# ML estimates for real and hypothetical materials (not simulated directly)

Ti12NiAl3 (space group P4/mmm, #123) was studied in ML-DFT (r2SCAN), where its bulk resistivity times mean free path along the axis where the product is largest equals 27.8 ×10⁻¹⁶ Ω m².
Sc4PdCu2Al (space group P-43m) was studied in ML-DFT (r2SCAN), where its ε_2 at 5 eV excluding the intraband (Drude) term equals 9.7.